Learned estimates of DFT results for materials that may not exist (not first-principles results).

According to ML-r²SCAN+rVV10, RbAg2VO4 in I-42m has an electron effective mass of 0.84 m_e.
At the ML-DFT (r2SCAN) level, Ta4AlC3 in P63/mmc (remark: without LO-TO splitting) shows a highest zone-center phonon of 682 cm-1.
At the ML-hybrid DFT (HSE06) level, C14H14MnN10 in P2_1/c, #14 shows a predicted band gap of 3.28 eV.
According to ML-r²SCAN+rVV10, a single silicon impurity atom in P in R-3m, #166 has a heat of solution from its element of 0.51 eV.
According to ML-DFT (r2SCAN), the interface between Cr3Ir and a-ZrO2 (remark: a learned potential made the glass; this method failed a lab check) has an effective work function of 4.25 eV.
According to ML-hybrid DFT (HSE06), glassy Al0.56Mg0.27Sr0.09Y0.08O1.32 (remark: a learned potential made the glass) has a predicted gap with tail states of 4.93 eV.
At the ML-r²SCAN+rVV10 level, Pd5GaAl2 in Pbam shows a shear modulus of 58 GPa.
At the ML-r²SCAN+rVV10 with HSE06 band edges level, I41/amd ScPO4(100) on Fd-3m MgAl2O4(111) shows a valence offset (film less substrate) of -1.63 eV.
According to ML-DFT (r2SCAN), the interface between crystalline TaZrC2 and a-Al2O3, interfacial oxygen 4.5 nm⁻² (remark: a learned potential made the glass; this method failed a lab check) has an effective work function of 3.79 eV.
According to ML-DFT (r2SCAN), Eu3Y7Mg21Ge19 in C2/m has a formation energy of -0.60 eV/atom.
At the ML-r²SCAN+rVV10 level, Al2Se2SrTe2 in Cccm, #66 (evaluated at temperature T = 300 K) shows an isotopically pure lattice thermal conductivity of 1.40 W/(m K).
According to ML-DFT (r2SCAN), a neutral Tc vacancy (VTc) in O3SrTc in P2_1/c, #14 (Tc-rich growth conditions) has a formation energy of 3.71 eV.
According to ML-DFT (r2SCAN), C3Hf2N2Ta4Zr in P1, #1 has a formation energy of -1.12 eV/atom.
According to ML-r²SCAN+rVV10 with HSE06 band edges, a cubic Ir2P(110)/rhombohedral Ga3PO7(11-20) stack (remark: this method failed a lab check) has an electron barrier of 2.21 eV.
At the ML-DFT (r2SCAN) level, Al3Mg3RhY6Zn4 in I4/mmm, #139 shows a predicted band gap of 0.00 eV.
At the ML-r²SCAN+rVV10 with HSE06 band edges level, orthorhombic AlInN2(110) [wurtzite (10-10)] deposited on cubic AgCl(100) shows a valence offset (film less substrate) of 0.07 eV.
According to ML-r²SCAN+rVV10 with HSE06 band edges, Fm-3m Ag(111) on I-42d CuInSe2(110) (remark: this method failed a lab check) has an electron barrier of 0.00 eV.
According to ML-hybrid DFT (HSE06), a S-on-Cd antisite (SCd) in Cd6OSTe4 in Pm, #6 (remark: further charges may be stable) has a transition level above valence band (0/-1) of 0.89 eV.
According to ML-DFT (r2SCAN), a neutral Zr vacancy in ZrNbGa3Rh3 in R3 (Zr-rich) has a formation energy of 2.85 eV.
According to ML-DFT (r2SCAN), Zr3Ni5B2 in P21 has a predicted band gap of 0.00 eV.
At the ML-r²SCAN with HSE06's shift level, glassy Y0.69Al0.31O1.5 (remark: a learned potential made the glass; this method failed a lab check) shows a predicted Tauc gap of 5.47 eV.
At the ML-r²SCAN+rVV10 level, AgHg2InTe4 in I-42m, #121 shows a hole mass of 0.50 m_e.
At the ML-DFT (r2SCAN) level, Co8Mg4Ga3Ge in C2/m shows a shear modulus of 77 GPa.
At the ML-hybrid DFT (HSE06) level, Ag5IrAuBrCl11 in P-4 shows a predicted band gap of 0.50 eV.
At the ML-DFT (r2SCAN) level, Au3Mg3Pd in C2/m, #12 shows a plasma frequency of 5.96 eV.
According to ML-DFT (r2SCAN), AlCu9Mg2 in P4/mmm has a formation energy of -0.09 eV/atom.
According to ML-r²SCAN with HSE06's shift, glassy Al0.81Hf0.19OxNy (N/(N+O) = 0.17) (remark: a learned potential made the glass; this method failed a lab check) has a predicted Tauc gap of 4.81 eV.
According to ML-DFT (r2SCAN), Rh3TiZn4 in P4/mmm, #123 has a plasma frequency of 3.70 eV.
At the ML-r²SCAN+rVV10 level, a (001)-oriented BaCaGeS4 surface in P2_1/m, #11 (from the bulk band edges) shows an ionization potential of 3.89 eV.
According to ML-DFT (r2SCAN), B6Hf2Pt21 in Fm-3m, #225 has a plasma frequency of 3.67 eV.
At the ML-DFT (r2SCAN) level, Au3Pt on amorphous HfSiO4 (remark: a learned potential made the glass; this method failed a lab check) shows an effective work function of 5.27 eV.
At the ML-r²SCAN+rVV10 level, the PdTe2/single-layer MoTe2 junction shows a unrelaxed work of separation of 0.31 J/m².